Values estimated by a neural network for possibly hypothetical materials:

SiO2/HfO2 (amorphous, dipole layer: Sm oxide) by ML-r²SCAN (remark: a learned potential made the glass; this method failed a lab check; the HfO2 is largely crystalline) => Vth change -0.492 V
Nb4Zn5(001) slab (I4/mmm, tetragonal) by ML-r²SCAN => γ_surf 1.41 J/m^2
Fm-3m NiSi2(110) on R-3c Al2O3(01-12) by ML-r2SCAN+rVV10 (remark: this method failed a lab check) => work per unit area to separate the interface into two free surfaces 0.96 J/m^2
interface between Y5Si3 and β-Ga2O3 (100) by ML-r²SCAN => areal energy density of the interface -4.22 J/m^2
amorphous lanthanum-germanium alloy (73 at.% La and 27 at.% Ge) by ML-r2SCAN+rVV10 (remark: a learned potential made the glass) => formation energy E_f -0.44 eV per atom
CaFe2B4(010) slab (Immm, orthorhombic) by an ML model of the study of adsorption in HSE06+D4 (starting from r2SCAN's structures) => ΔE_ads of O (HSE06-D4) -1.71 eV
interface between ZrCo2 and Si (111), with In segregation by ML-r²SCAN => areal energy density of the interface 0.18 J/m^2
amorphous Si48La47Ti5 oxynitride with 21% N by an ML model of a learned potential => mass density 4.69 g/cm3